Estimates, from a fitted model

Columns: ML-estimated bandgap [eV]; ML-estimated thermal conductivity [W/(cm K)]; ML-estimated bulk modulus [GPa]; ML-estimated Debye temperature [kelvins]
Na3WClS4 | 3.14 0.012 19.1 200
CsAuBr4 | 1.90 0.0039 10.7 97
Cs2GeP2 | 1.74 0.012 18.0 160
CdTe0.5Se0.5 | 1.44 0.034 47.2 170
HoS0.3Se2.7 | 1.13 0.047 57 220
MnBr | 3.15 0.024 23.1 180
AsIn2Se4 | 1.59 0.008 23.9 170
RbZnBi | 0.12 0.019 25.0 160
Nd2Dy3S3Br9 | 3.20 0.0061 38.2 180
HgBrF | 2.97 0.0066 40.9 140
BAsSe4 | 1.70 0.025 17.7 170
Na0.95HoTl0.05S2 | 3.63 0.027 49.4 300
Ga0.9P1.1Se0.15 | 1.85 0.071 77 390
Cu2.09Zn1.06Ge0.95Se3.6S0.4 | 1.47 0.021 69 270
Sr3Bi1.06N0.4365Cs0.5335O0.05 | 0.23 0.0057 27.4 160
P2S3 | 3.11 0.029 13.7 230
Ca(BiSe2)2 | 0.61 0.009 43.5 190
SmIn2BrO4 | 3.21 0.031 97 320
LiTcH6O7 | 3.79 0.016 22.4 340
Ba2MgSb2 | 0.97 0.010 31.1 190
Sb2S0.02Se2.98 | 1.15 0.009 30.2 170
Mg2SiP4Ge | 2.12 0.14 76 420
Na3Zn(BSe2)5 | 2.64 0.016 21.5 190
R-3 I3Tl | 1.42 0.0043 10.7 94
Ca0.999Eu0.001MgGe2O6 | 5.46 0.054 107 520
Ba0.78Sr1.22MgWS6 | 1.98 0.009 44.4 250
BiCuSI2 (No. 63) | 0.95 0.0056 29.0 150
Pb0.996S0.3904Se0.5856I0.028 | 0.33 0.011 51 170
Ba4Ge3S9F2 (No. 173) | 2.91 0.009 36.4 240
Zn0.83Ca0.17O (No. 186) | 3.54 0.072 120 400
K2ZnSiSe4 | 3.05 0.009 22.9 200
CuTl0.7Mn0.3Se2 | 0.73 0.010 48.1 170